A machine-learned model estimated all of the following values to approximate the stated functional; they are not calculations or measurements. Some random noise has been added.

Question: For the W(110)/LaPO4(010) (monazite structure) interface with O at a coverage of 1/2 ML (remark: not checked against measurements), what is the film-substrate work of separation (including relaxation, with the impurity remaining on the surface where it is more stable) in surrogate r2SCAN? Answer: about 0.62 J/m².
When Sc2O3(110) (bixbyite structure) covered first with a sheet density of 6.6e14 Cl atoms per cm² and then with Au(001) (remark: this method failed a lab check: a work of adhesion's change between two substrates) is treated with surrogate r2SCAN+rVV10, the interfacial work of separation is 0.86 J/m2.
In this work, the interfacial work of separation for the Nb(110)/baddeleyite-type HfO2(-111) stack with a sheet density of 8.0e14 P atoms per cm² between the layers (remark: not checked against measurements) at the surrogate r2SCAN level is about 0.6 J/m².
The predicted relaxed work of separation for a layer of Bi(0001) on a substrate of TaN-ended TaN(10-11) (tungsten carbide structure) with Mg impurities at 2.0e14 cm⁻² sandwiched between them (remark: not checked against measurements), using surrogate r2SCAN, is about 1.07 J/m².
According to surrogate r2SCAN, the relaxed film-substrate work of separation for Co(0001) in contact with molybdenum disilicide-type MoSi2(001) across an interface containing 6.5 atoms/nm² of C (remark: not checked against measurements) equals 3.8 J/m2.
